Machine-learning estimates, not calculations

GaSb(111)B (F-43m)/MgBe2N2(0001) (P-3m1) by ML-estimated r2SCAN+rVV10 -> W_sep 0.45 J/m²
Al(110) (Fm-3m)/CuTe(001) (Pmmn) by ML-estimated r2SCAN+rVV10 -> W_sep 0.52 J/m²
TmTl(111) (Pm-3m)/Si(100) (Fd-3m) by ML-estimated r2SCAN+rVV10 (remark: this method failed a lab check: work of separation) -> W_sep 2.55 J/m²
ZrSi2(021) (Cmcm)/MoO2(100) (P42/mnm) by ML-estimated r2SCAN+rVV10 -> W_sep 1.78 J/m²
Y2C3(100) (I-43d)/Co2MnSn(100) (Fm-3m) by ML-estimated r2SCAN+rVV10 -> W_sep 2.94 J/m²
I4/mcm Ta2Ni(110) on Pbca PdSe2(001) by ML-estimated r2SCAN+rVV10 (remark: this method failed a lab check: work of separation) -> W_sep 3.27 J/m²
NiSi(001) (Pnma)/TaS3(10-1) (P21/m) by ML-estimated r2SCAN+rVV10 -> W_sep 1.15 J/m²
NaInSe2(01-12) (R-3m)/KI(110) (Fm-3m) by ML-estimated r2SCAN+rVV10 -> W_sep 0.36 J/m²
Co2MnSn(100) (Fm-3m)/TbHg(100) (Pm-3m) by ML-estimated r2SCAN+rVV10 -> W_sep 3.62 J/m²
InBi(001) (P4/nmm)/Au(111) (Fm-3m) by ML-estimated r2SCAN+rVV10 -> W_sep 1.04 J/m²
Pt(100) (Fm-3m)/SrZn2P2(10-11) (P-3m1) by ML-estimated r2SCAN+rVV10 (remark: this method failed a lab check: work of separation) -> W_sep 2.37 J/m²
CuSe2(010) (Pnnm)/HfO2(011) (Pbca) by ML-estimated r2SCAN+rVV10 (remark: this method failed a lab check: work of separation) -> W_sep 0.61 J/m²